Estimated by a model fitted to DFT

- h-BN, complex formed by Zn at the B position and C at the N position: surrogate HSE06 binding energy Eb (energy cost of separating the pair) for (C_N-Zn_B)^{×} formed from C_N^{×} + Zn_B^{×} 0.88 eV
- InGaZnO4 (space group No. 10), complex formed by a native O interstitial and Si at the O position, long-range-ordered alloy: ML-HSE06 binding energy Eb (energy cost of separating the pair) for neutral pair from neutral constituents 1.77 eV
- Si-I, complex formed by interstitial Li and a substitutional Bi atom: ML-estimated HSE06 binding energy Eb (energy cost of separating the pair) for Fermi level at the conduction band minimum 0.18 eV
- wurtzite ZnO, complex formed by Na at the Zn position and Ga at the O position: ML-HSE06 binding energy Eb (energy cost of separating the pair) for (Ga_O-Na_Zn)′′ formed from Ga_O′ + Na_Zn′ -0.69 eV
- bixbyite In2O3, complex formed by interstitial Na and W at the In position: surrogate HSE06 binding energy Eb (energy cost of separating the pair) for (W_In-Na_i)^{••} formed from W_In^{•••} + Na_i^{•} + 2 e⁻ -0.61 eV
- cubic BAs (space group No. 216), complex formed by interstitial N and Be at the B position: ML-estimated HSE06 binding energy Eb (energy cost of separating the pair) for Fermi level at the conduction band minimum -0.35 eV
- bromellite (BeO), complex formed by interstitial Co and Se at the O position: estimated HSE06 binding energy Eb (energy cost of separating the pair) for (Se_O-Co_i)′′′ formed from Se_O′′ + Co_i′ 1.17 eV
- w-AlN, complex formed by Zn at the Al position and Te at the N position: ML-HSE06 binding energy Eb (energy cost of separating the pair) for Fermi level in the middle of the gap 1.17 eV
- diamond-cubic Ge (space group Fd-3m), interstitial H next to interstitial vanadium (V, which isn't a vacancy): surrogate HSE06 binding energy Eb (energy cost of separating the pair) for (H_i-vanadium_i)^{×} formed from H_i′ + vanadium_i^{•} 1.58 eV
- θ-Al2O3 (space group C2/m), K on Al's site next to a vacancy of O: estimated HSE06 binding energy Eb (energy cost of separating the pair) for (K_Al-V_O)^{••} formed from K_Al^{×} + V_O^{••} 2.39 eV
- ordered Hf0.5Zr0.5O2 (space group No. 7), complex formed by B at the Zr position and As at the Zr position, long-range-ordered alloy: surrogate HSE06 binding energy Eb (energy cost of separating the pair) for (As_Zr-B_Zr)^{×} formed from As_Zr^{•} + B_Zr′ 0.77 eV
- alpha-quartz SiO2 (space group P3221), interstitial F next to interstitial O: ML-estimated HSE06 binding energy Eb (energy cost of separating the pair) for (F_i-O_i)′′′ formed from F_i′ + O_i′′ -1.01 eV
- 4H-SiC, complex formed by a native Si interstitial and In at the C position: ML-HSE06 binding energy Eb (energy cost of separating the pair) for neutral pair from neutral constituents 2.13 eV
- monoclinic ZrO2, complex formed by a native O interstitial and Ca at the Zr position: ML-estimated HSE06 binding energy Eb (energy cost of separating the pair) for (Ca_Zr-O_i)^{•} formed from Ca_Zr^{×} + O_i^{•} 1.29 eV
- rhombohedral perovskite LaAlO3, complex formed by N at the O position and As at the O position: ML-predicted HSE06 binding energy Eb (energy cost of separating the pair) for Fermi level at the conduction band minimum -0.03 eV
- wurtzite GaN, complex formed by Hf at the Ga position and C at the N position: ML-estimated HSE06 binding energy Eb (energy cost of separating the pair) for (C_N-Hf_Ga)^{×} formed from C_N′ + Hf_Ga^{•} 0.5 eV